## AlMg2Li4Si(100) surface (P-4m2, No. 115)
ML-r2SCAN results
workfunction: 3.42 eV